Neural-network predictions (not first-principles results):

ML-r²SCAN gives VWNi2Pd2 (No. 156) a formation enthalpy of -0.09 eV per atom. ML-r²SCAN gives YLaMn2Si2C (No. 8) a formation enthalpy of -0.59 eV per atom.